Machine-learning estimates, not calculations

ML-estimated HSE06 gives a Na(Si)-N(O) pair in α-quartz SiO₂ (No. 154) (remark: shallow levels aren't counted) a donor ionization energy (1+/0) of 5.86 eV.
ML-predicted HSE06 predicts that interstitial Cr next to interstitial Cu in bixbyite In2O3 (Ia-3) (remark: shallow levels aren't counted) has a trap depth E_c − E_t (2+/1+) of 0.54 eV.
ML-estimated HSE06 predicts that a Niᵢ-Nᵢ pair in wurtzite AlN (No. 186) (remark: shallow levels aren't counted) has a trap depth E_c − E_t (3+/2+) of 5.41 eV.
ML-estimated HSE06 predicts that a Niᵢ-Ba(Zr) pair in baddeleyite (ZrO₂) (remark: shallow levels aren't counted) has a trap depth E_c − E_t (2+/1+) of 4.1 eV.
ML-estimated HSE06 gives a N(O)-B(Ga) pair in monoclinic Ga₂O₃ (remark: shallow levels aren't counted) a trap depth E_c − E_t (0/1-) of 1.53 eV.
surrogate HSE06 predicts that Cu on Al's site next to N on O's site in theta-Al2O3 (C2/m) (remark: shallow levels aren't counted) has a trap depth E_c − E_t (2-/3-) of 1.75 eV.
estimated HSE06 predicts that a Sr(Mo)-C(S) pair in molybdenite (MoS₂) (No. 194) (remark: shallow levels aren't counted) has a donor ionization energy (1+/0) of 1.27 eV.